Surrogate-model predictions

compound & symmetry & system & functional & result \\
\hline
tetragonal O3SrTi & - & As–Mg complex (As_O–Mg_Ti) & ML-HSE06 hybrid DFT & binding energy E_b ((As_O-Mg_Ti)^••••• formed from As_O^••••••• + Mg_Ti′′, positive means attraction) 1.45 eV \\
GaN & - & Ti–F complex (Ti_Ga–F_i) & ML-estimated HSE06 hybrid DFT & binding energy E_b ((Ti_Ga-F_i)^•• formed from Ti_Ga^• + F_i^•, positive means attraction) -0.01 eV \\
zinc-blende SiGe & F-43m & Ga on Si's site next to interstitial K, an ordered alloy & ML-estimated HSE06 hybrid DFT & binding energy E_b (neutral pair from neutral constituents, positive means attraction) 1.55 eV \\
cubic O3Sc2 & Ia-3, no. 206 & Cr–Cr complex (Cr_i–Cr_i) & surrogate HSE06 hybrid DFT & binding energy E_b ((Cr_i-Cr_i)^• formed from Cr_i^× + Cr_i^•, positive means attraction) 0.93 eV \\
θ-Al2O3 & - & Li–Li complex (Li_i–Li_i) & ML-predicted HSE06 hybrid DFT & binding energy E_b ((Li_i-Li_i)^•• formed from Li_i^• + Li_i^•, positive means attraction) -0.4 eV \\
polar orthorhombic HfO2 & Pca21, no. 29 & B–Cu complex (B_Hf–Cu_i) & ML-HSE06 hybrid DFT & binding energy E_b (neutral pair from neutral constituents, positive means attraction) 5.59 eV \\
AlN & - & Ge–Al complex (Ge_Al–Al_i) & ML-predicted HSE06 hybrid DFT & binding energy E_b ((Ge_Al-Al_i)^•••• formed from Ge_Al^• + Al_i^•••, positive means attraction) -1.75 eV \\
wurtzite BeO & P63mc, no. 186 & Li–Sb complex (Li_Be–Sb_Be) & surrogate HSE06 hybrid DFT & binding energy E_b ((Li_Be-Sb_Be)^× formed from Li_Be′ + Sb_Be^•, positive means attraction) 0.77 eV \\
quartz (O2Si) & P3221, no. 154 & Se–Zn complex (Se_O–Zn_Si) & ML-estimated HSE06 hybrid DFT & binding energy E_b ((Se_O-Zn_Si)^• formed from Se_O^• + Zn_Si^×, positive means attraction) 4.71 eV \\
cubic In2O3 & - & Ge–Sb complex (Ge_In–Sb_In) & ML-HSE06 hybrid DFT & binding energy E_b (Fermi level at the host's own trapped hole's level, positive means attraction) -0.58 eV \\
beta-N4Si3 & - & Nb–Li complex (Nb_Si–Li_i) & ML-estimated HSE06 hybrid DFT & binding energy E_b ((Nb_Si-Li_i)^× formed from Nb_Si′ + Li_i^•, positive means attraction) 1.34 eV \\
ordered Hf0.5Zr0.5O2 & Pc, no. 7 & Fe–Zn complex (Fe_Zr–Zn_Hf), an ordered alloy & estimated HSE06 hybrid DFT & binding energy E_b ((Fe_Zr-Zn_Hf)^••• formed from Fe_Zr^• + Zn_Hf^••, positive means attraction) 0.19 eV \\
beta-CSi & - & As–Bi complex (As_C–Bi_C) & estimated HSE06 hybrid DFT & binding energy E_b (n-type limit, E_F = E_c, positive means attraction) -0.15 eV \\
cubic BN & - & vacancy–Cr complex (V_B–Cr_i) & estimated HSE06 hybrid DFT & binding energy E_b (neutral pair from neutral constituents, positive means attraction) 8.14 eV \\
InGaZnO4 & P2/m & Li on Zn's site next to Sc on In's site, an ordered alloy & ML-estimated HSE06 hybrid DFT & binding energy E_b (neutral pair from neutral constituents, positive means attraction) 0.03 eV \\
tetragonal GeO2 & - & Br–Sr complex (Br_O–Sr_Ge) & ML-estimated HSE06 hybrid DFT & binding energy E_b ((Br_O-Sr_Ge)^• formed from Br_O^• + Sr_Ge^×, positive means attraction) 1.18 eV \\
Ge & - & Cl–N complex (Cl_i–N_i) & ML-HSE06 hybrid DFT & binding energy E_b (n-type limit, E_F = E_c, positive means attraction) 1.51 eV \\
monoclinic O2Zr & P21/c, no. 14 & Ga–Zn complex (Ga_O–Zn_Zr) & estimated HSE06 hybrid DFT & binding energy E_b ((Ga_O-Zn_Zr)^• formed from Ga_O^••• + Zn_Zr′′, positive means attraction) 3.14 eV \\
cubic BAs & F-43m & Si on B's site next to Sr on B's site & ML-HSE06 hybrid DFT & binding energy E_b ((Si_B-Sr_B)^• formed from Si_B^• + Sr_B^×, positive means attraction) 0.18 eV \\
AsGa & - & Cu–Na complex (Cu_Ga–Na_i) & ML-predicted HSE06 hybrid DFT & binding energy E_b ((Cu_Ga-Na_i)′ formed from Cu_Ga′′ + Na_i^•, positive means attraction) 0.85 eV \\
rhombohedral LaAlO3 & R-3c & Be on La's site next to Si on Al's site & ML-HSE06 hybrid DFT & binding energy E_b ((Be_La-Si_Al)^× formed from Be_La′ + Si_Al^•, positive means attraction) 0.32 eV \\
OZn & - & Re–C complex (Re_Zn–C_i) & ML-HSE06 hybrid DFT & binding energy E_b ((Re_Zn-C_i)^•• formed from Re_Zn^•• + C_i^×, positive means attraction) 0.66 eV \\
sinoite (N2OSi2) & - & In–Li complex (In_Si–Li_i) & ML-estimated HSE06 hybrid DFT & binding energy E_b (p-type limit, E_F = E_v, positive means attraction) 0.36 eV \\
hafnon (HfO4Si) & - & In–K complex (In_Hf–K_Hf) & ML-predicted HSE06 hybrid DFT & binding energy E_b (E_F = E_v + E_g/2, positive means attraction) -0.87 eV \\